Rough figures, taken from calculations and perturbed at random

formula & symmetry & case & functional & remark & result \\
\hline
HfZrO4 & Pc & Sr-on-Hf substitution and Ta substituting for Hf on neighbouring sites, an ordered alloy & approximate HSE06 & some electrons of Sr_Hf–Ta_Hf(-5) may be the host's own; Sr_Hf–Ta_Hf(-5) may not be converged; Sr_Hf–Ta_Hf(-6) can rearrange into a lower defect; some electrons of Sr_Hf–Ta_Hf(-6) may be the host's own; Sr_Hf–Ta_Hf(-6) may not be converged & -5/-6 thermodynamic level below the CBM -0.16 eV \\
monoclinic ZrO2 & - & Si_Zr-Si_Zr complex & approximate HSE06 & some electrons of Si_Zr–Si_Zr(-2) may be the host's own & binding energy (positive if they attract) (Si_Zr(-1) + Si_Zr(-1) → Si_Zr–Si_Zr(-2)) 0.68 eV \\